compound, functional, remark, electron injection barrier [eV]
Fm-3m VN(100) on P63/mmc MoTe2(0001), ML-r²SCAN+rVV10 with HSE06 band edges, this method failed a lab check, 0.2
hexagonal Ti₂AlC(0001) deposited on orthorhombic CdP₂(100), ML-r²SCAN+rVV10 with HSE06 band edges, this method failed a lab check, 0.9
Fm-3m Cu(100) on Fd-3m MgSc2S4(100), ML-r²SCAN+rVV10 with HSE06 band edges, this method failed a lab check, 0.3
tetragonal La₂BiO₂(103) deposited on monoclinic Y₂Si₂O₇(110), ML-r²SCAN+rVV10 with HSE06 band edges, this method failed a lab check, 2.1
hexagonal C(0001) deposited on orthorhombic Zn₂SnO₄(001) [spinel (100)], ML-r²SCAN+rVV10 with HSE06 band edges, this method failed a lab check, 0.9
trigonal HfTe₂(0001) deposited on SiO₂(001) (I4̄2d), ML-r²SCAN+rVV10 with HSE06 band edges, this method failed a lab check, 3.1
"tetragonal TiAl(101) deposited on rhombohedral CaPtF₆(011̄2), fit 2", ML-r²SCAN+rVV10 with HSE06 band edges, this method failed a lab check, 1.3
hexagonal TaSi₂(101̄0) deposited on rhombohedral YOF(0001), ML-r²SCAN+rVV10 with HSE06 band edges, this method failed a lab check, 2.0
cubic LuMg(110) deposited on monoclinic V₂O₅(001), ML-r²SCAN+rVV10 with HSE06 band edges, this method failed a lab check, 0.2
orthorhombic Cu₂GeTe₃(010) deposited on monoclinic GdNbO₄(221̄), ML-r²SCAN+rVV10 with HSE06 band edges, this method failed a lab check; 4f levels left out, 1.6
P6/mmm AlB2(10-12) on P212121 ZnO2H2(101), ML-r²SCAN+rVV10 with HSE06 band edges, this method failed a lab check, 0.7
cubic LaSn₃(100) deposited on monoclinic Ba₃As₁₄(010), ML-r²SCAN+rVV10 with HSE06 band edges, this method failed a lab check, 0.7
orthorhombic Pd₂B(101) deposited on tetragonal InGaSb₂(001) [zincblende (100)], ML-r²SCAN+rVV10 with HSE06 band edges, this method failed a lab check, 0.1
cubic CoAl(110) deposited on tetragonal ZnSnAs₂(110), ML-r²SCAN+rVV10 with HSE06 band edges, this method failed a lab check, -0.1
Fd-3m LaMg2(100) on Pm-3m BaSnO3(100), ML-r²SCAN+rVV10 with HSE06 band edges, this method failed a lab check, -0.9
cubic HoHg(100) deposited on cubic CdO(100), ML-r²SCAN+rVV10 with HSE06 band edges, this method failed a lab check; 4f levels left out, -1.1
Fm-3m Al(111) on P63/m Ca5P3O12F(0001), ML-r²SCAN+rVV10 with HSE06 band edges, this method failed a lab check, 2.9
"cubic TaIr₃(100) deposited on rhombohedral Al₂O₃(011̄2), fit 2", ML-r²SCAN+rVV10 with HSE06 band edges, this method failed a lab check, 3.9
cubic CoAl(100) deposited on orthorhombic AlInN₂(110) [wurtzite (10-10)], ML-r²SCAN+rVV10 with HSE06 band edges, this method failed a lab check, 0.4
Cmcm ScGe2(010) on F-43m ZnTe(110), ML-r²SCAN+rVV10 with HSE06 band edges, this method failed a lab check, 1.1
tetragonal SrGa₄(101) deposited on cubic AlSb(110), ML-r²SCAN+rVV10 with HSE06 band edges, this method failed a lab check, 1.0
hexagonal MgB₂(101̄1) deposited on cubic GaN(110), ML-r²SCAN+rVV10 with HSE06 band edges, this method failed a lab check, 0.8
cubic NdHg(100) deposited on monoclinic V₂Se₉(110), ML-r²SCAN+rVV10 with HSE06 band edges, this method failed a lab check; 4f levels left out, 0.5
orthorhombic Ti₉Se₂(010) deposited on trigonal Si₃N₄(101̄0), ML-r²SCAN+rVV10 with HSE06 band edges, this method failed a lab check, 3.7